{"formula": "amorphous Te37Ge21Sn25Se17", "xc": "ML-r²SCAN+rVV10", "remark": "a learned potential made the glass", "modulus of elasticity [GPa]": 26.3}
{"formula": "amorphous As6Nb6S30Te58", "xc": "ML-r²SCAN+rVV10", "remark": "a learned potential made the glass", "modulus of elasticity [GPa]": 19.0}
{"formula": "amorphous In0.44W0.26Mg0.2Bi0.1O1.79", "xc": "ML-r²SCAN+rVV10", "remark": "a learned potential made the glass", "modulus of elasticity [GPa]": 78}
{"formula": "amorphous S48Sb24Se28", "xc": "ML-r²SCAN+rVV10", "remark": "a learned potential made the glass", "modulus of elasticity [GPa]": 17.1}
{"formula": "amorphous As36Te38Ti26", "xc": "ML-r²SCAN+rVV10", "remark": "a learned potential made the glass", "modulus of elasticity [GPa]": 33.8}
{"formula": "amorphous Si–H (76 at.% Si and 24 at.% H, mass density 2.046 g cm⁻³)", "xc": "ML-r²SCAN+rVV10", "remark": "a learned potential made the glass", "modulus of elasticity [GPa]": 80}
{"formula": "amorphous Si0.55B0.3Zr0.15O1.85", "xc": "ML-r²SCAN+rVV10", "remark": "a learned potential made the glass", "modulus of elasticity [GPa]": 53}
{"formula": "amorphous Sb24Se49Te27", "xc": "ML-r²SCAN+rVV10", "remark": "a learned potential made the glass", "modulus of elasticity [GPa]": 19.4}
{"formula": "amorphous Al50Zr21Y20Si9 oxide", "xc": "ML-r²SCAN+rVV10", "remark": "a learned potential made the glass", "modulus of elasticity [GPa]": 128}
{"formula": "amorphous Zr0.39Y0.23Hf0.22B0.16O1.805", "xc": "ML-r²SCAN+rVV10", "remark": "a learned potential made the glass", "modulus of elasticity [GPa]": 126}
{"formula": "amorphous HfSiOxNy (Hf:Si = 89:11, O:N = 82:18)", "xc": "ML-r²SCAN+rVV10", "remark": "a learned potential made the glass", "modulus of elasticity [GPa]": 150}
{"formula": "amorphous Co49Ta34Hf17", "xc": "ML-r2SCAN meta-GGA", "remark": "a learned potential made the glass; the modulus is about 15% above a fully relaxed glass's", "modulus of elasticity [GPa]": 139}